Surrogate-model predictions

[surrogate HSE06] baddeleyite-type HfO2, Nb–P complex (Nb(Hf)–P(Hf)): E_b (positive = bound) for Nb(Hf)⁻ + P(Hf)³⁻ → (Nb(Hf)–P(Hf))⁴⁻ = -0.19 eV
[ML-estimated HSE06] beta-Ga2O3 (space group C2/m), Hf–Mo complex (Hf(Ga)–Mo(Ga)): E_b (positive = bound) for Hf(Ga)⁺ + Mo(Ga)⁺ → (Hf(Ga)–Mo(Ga))²⁺ = -0.32 eV